ML-r2SCAN+rVV10 gives Pnma Co2Si(001) on R-3c Ga2O3(0001) (remark: this method failed a lab check) a work of separation of 1.5 J/m².
ML-r2SCAN+rVV10 gives tetragonal ZnSiAs₂(110)/rhombohedral RbSmO₂(0001) (remark: this method failed a lab check) a work of separation of 0.3 J/m².
ML-r2SCAN+rVV10 gives cubic RbHgF₃(100)/tetragonal AlInP₂(100) [zincblende (110)] (remark: this method failed a lab check) a work of separation of 2.3 J/m².
ML-r2SCAN+rVV10 predicts that P6/mmm NdGa2(10-11) on Fd-3m TiW(110) [bcc (110)] (remark: this method failed a lab check) has a work of separation of 3.1 J/m².
ML-r2SCAN+rVV10 gives orthorhombic BaGeO₃(001)/InF(111) [Cmcm] (remark: this method failed a lab check) a work of separation of 0.7 J/m².
ML-r2SCAN+rVV10 predicts that cubic SrPd₂(110)/C15 PrMg₂(110) (remark: this method failed a lab check) has a work of separation of 2.8 J/m².
ML-r2SCAN+rVV10 gives Cmcm TlI(010) on I-42d CuGaSe2(101) (remark: this method failed a lab check) a work of separation of 0.3 J/m².
ML-r2SCAN+rVV10 gives SiO₂(101) [P4₁2₁2]/tetragonal BaS₃(100) (remark: this method failed a lab check) a work of separation of 1.6 J/m².
ML-r2SCAN+rVV10 predicts that α-Pt₂Si(112)/orthorhombic ZnGeN₂(010) (remark: this method failed a lab check) has a work of separation of 2.1 J/m².
ML-r2SCAN+rVV10 predicts that cubic PtSn₂(110)/orthorhombic Ca₂Si(001), fit 2 (remark: this method failed a lab check) has a work of separation of 1.5 J/m².
ML-r2SCAN+rVV10 predicts that cubic InSb(110)/rhombohedral CaGa₂As₂(112̄0), fit 3 (remark: this method failed a lab check) has a work of separation of 0.8 J/m².
ML-r2SCAN+rVV10 predicts that tetragonal HgCdTe₂(001) [zincblende (100)]/cubic ZnAl₂O₄(110), fit 2 (remark: this method failed a lab check) has a work of separation of 0.5 J/m².
ML-r2SCAN+rVV10 predicts that Cmcm TiSi2(010) on R-3m YOF(0001) (remark: this method failed a lab check) has a work of separation of 0.7 J/m².
ML-r2SCAN+rVV10 predicts that Im-3m V(110) on I4/mcm Zr2Ni(110), fit 4 (remark: this method failed a lab check) has a work of separation of 4.2 J/m².
ML-r2SCAN+rVV10 gives P-3m1 MgI2(01-11) on Pm-3m SrZrO3(100) (remark: this method failed a lab check) a work of separation of 0.8 J/m².
ML-r2SCAN+rVV10 gives R-3 MgPSe3(0001) on R32 Ni3Se2(10-11) (remark: this method failed a lab check) a work of separation of 0.3 J/m².